Estimates for ideal, clean interfaces

When P63/mmc Ti2GaN(0001) on P-4m2 InGaP2(112) [zincblende (110)] is calculated with ML-r2SCAN+rVV10 (remark: this method failed a lab check: work of separation), the W$_{sep}$ is 3.2 J m⁻².
We ran ML-r2SCAN+rVV10 on PrB$_6$ (111) [Pm-3m] on MgGeP$_2$ (100) [I-42d] (remark: this method failed a lab check: work of separation) and found that its W$_{sep}$ is 1.12 J m⁻².
When Be (10-11) [P6$_3$/mmc] on TaN (100) [Fm-3m] is calculated with ML-r2SCAN+rVV10, the W$_{sep}$ is 2.64 J m⁻².
When SnWO$_4$ (010) [Pnna] on BN (110) [F-43m] is calculated with ML-r2SCAN+rVV10, the W$_{sep}$ is 0.36 J m⁻².
We ran ML-r2SCAN+rVV10 on ZrAl$_3$ (101) [I4/mmm] on InTe (110) [Fm-3m] and found that its W$_{sep}$ is 1.59 J m⁻².
We ran ML-r2SCAN+rVV10 on the K (110)–polar orthorhombic hafnia-type HfO$_2$ (100) interface (remark: this method failed a lab check: a work of adhesion's change between two substrates) and found that its W$_{sep}$ is 0.82 J m⁻².
We ran ML-r2SCAN+rVV10 on Ti$_3$B$_4$ (001) [Immm] on Ho (0001) [P6$_3$/mmc] and found that its W$_{sep}$ is 2.8 J m⁻².
When Cu$_3$Sn (001) [Pmmn] on Ti$_3$SiC$_2$ (0001) [P6$_3$/mmc] is calculated with ML-r2SCAN+rVV10, the W$_{sep}$ is 3.52 J m⁻².
We ran ML-r2SCAN+rVV10 on TmTl (100) [Pm-3m] on Cs$_2$SnCl$_6$ (100) [Fm-3m] (remark: this method failed a lab check: work of separation) and found that its W$_{sep}$ is 1.26 J m⁻².
We ran ML-r2SCAN+rVV10 on R-3c LaCuO3(01-12) on I-42d ZnSnP2(100) (remark: this method failed a lab check: work of separation) and found that its W$_{sep}$ is 3.69 J m⁻².
When ScGe (001) [Cmcm] on GaN (110) [F-43m] is calculated with ML-r2SCAN+rVV10 (remark: this method failed a lab check: work of separation), the W$_{sep}$ is 2.08 J m⁻².
When PtSn$_2$ (111) [Fm-3m] on LaTe (100) [Fm-3m] is calculated with ML-r2SCAN+rVV10, the W$_{sep}$ is 1.19 J m⁻².
We ran ML-r2SCAN+rVV10 on NiSi$_2$ (110) [Fm-3m] on Cu$_6$Sn$_5$ (001) [C2/c] and found that its W$_{sep}$ is 1.84 J m⁻².
We ran ML-r2SCAN+rVV10 on the Mg (0001)–LaAlO$_3$ (10−10) interface (remark: this method failed a lab check: a work of adhesion's change between two substrates) and found that its W$_{sep}$ is 0.93 J m⁻².
When Nb$_4$AlC$_3$ (0001) [P6$_3$/mmc] on TiC (100) [Fm-3m] is calculated with ML-r2SCAN+rVV10, the W$_{sep}$ is 3.88 J m⁻².
We ran ML-r2SCAN+rVV10 on Pbca PdSe2(001) on Pmmm KAuO2(010) and found that its W$_{sep}$ is 0.34 J m⁻².